Surrogate-model predictions

the HoHg (110) (Pm-3m)/YB6 (110) (Pm-3m) interface was studied in ML-r²SCAN+rVV10, where its interface separation energy equals 2.64 J/m^2.

Fm-3m ZrB12(100) on Fm-3m Mg2Si(111) was studied in ML-r²SCAN+rVV10 (remark: this method failed a lab check: work of separation), where its interface separation energy equals 2.08 J/m^2.

R-3m Ca2PI(0001) on P-3m1 BaMg2Sb2(0001) was studied in ML-r²SCAN+rVV10, where its interface separation energy equals 0.2 J/m^2.

Within ML-r²SCAN+rVV10, the MoC (10-11) (P-6m2)/Rb2Te (111) (Fm-3m) interface (remark: this method failed a lab check: work of separation) is found to have an interface separation energy of 0.57 J/m^2.